Output of a DFT surrogate for real and hypothetical materials (not calculations)

Fm-3m TbAs(100) on F-43m BN(100), fit 2 / ML-r2SCAN+rVV10 (remark: this method failed a lab check) / interface separation energy: 1.51 J/m²
cubic AgBr(111) on α-CaF2(111) / ML-r2SCAN+rVV10 (remark: this method failed a lab check) / interface separation energy: 0.37 J/m²
P41212 SiO2(001) on R-3m RbHoSe2(10-14) / ML-r2SCAN+rVV10 (remark: this method failed a lab check) / interface separation energy: 1.21 J/m²
cubic CoSi(111) on monoclinic SrBiO3(10-1) / ML-r2SCAN+rVV10 (remark: this method failed a lab check) / interface separation energy: 3.05 J/m²